Machine-learning estimates, not calculations

[ML-predicted r2SCAN+rVV10] IrO2(101) [P4_2/mnm]/Ni2In3(10-10) [P-3m1] interface: ideal work of separation = 2.4 J/m2
[ML-predicted r2SCAN+rVV10] Nb6C5(110) [C2/m]/Ta3N5(001) [Cmcm] interface (remark: this method failed a lab check: work of separation): ideal work of separation = 3.6 J/m2
[ML-predicted r2SCAN+rVV10] Ti(0001) [P6_3/mmc]/TbMg(111) [Pm-3m] interface: ideal work of separation = 2.6 J/m2
[ML-predicted r2SCAN+rVV10] NbGe2(10-10) [P6_222]/Li2S(110) [Fm-3m] interface (remark: this method failed a lab check: work of separation): ideal work of separation = 0.9 J/m2
[ML-predicted r2SCAN+rVV10] P-4m2 InGaP2(100) [zincblende (110)] on I41/a BaWO4(001): ideal work of separation = 0.6 J/m2
[ML-predicted r2SCAN+rVV10] LiBr(110) [Fm-3m]/NdAlO3(10-14) [R-3c] interface: ideal work of separation = 0.9 J/m2
[ML-predicted r2SCAN+rVV10] Ba2TiSi2O8(110) [P4bm]/CaSnF6(01-12) [R-3] interface: ideal work of separation = 0.9 J/m2
[ML-predicted r2SCAN+rVV10] Pm-3m FeNi3(111) on Fm-3m ZrO2(111) (remark: this method failed a lab check: work of separation): ideal work of separation = 1.3 J/m2